# Estimates from a network trained on simulations for possibly hypothetical materials (not simulated directly)

[ML-DFT (r2SCAN)] Si3Au electrode on amorphous SiO2 (remark: a learned potential made the glass): unrelaxed Wad = 0.80 J/m²
[ML-r2SCAN+rVV10] AgTe8Y5 [#165]: E_form = -1.47 eV atom⁻¹
[ML-DFT (r2SCAN)] Ba3Zr2O7 [Fmm2], neutral O vacancy, O-rich: E_f = 6.55 eV
[ML-DFT (r2SCAN)] Ga2InPd2 [#123]: estimated band gap = 0.00 eV
[ML-r2SCAN with HSE06 band edges] VPt deposited on CdZnTe2 (001) (remark: this method failed a lab check): n-type barrier height = 0.88 eV
[ML-DFT (r2SCAN)] CuYZn11 [#12], (601) surface plane: E_surf = 1.24 J/m²
[ML-r2SCAN+rVV10] KBr (100) [Fm-3m]/BiOI (001) [P4/nmm] stack, fit 2 (remark: this method failed a lab check): work per unit area to separate the interface into two free surfaces = 0.19 J/m²
[ML-hybrid DFT (HSE06)] H9PbC7Br3N2 [#13]: estimated band gap = 2.71 eV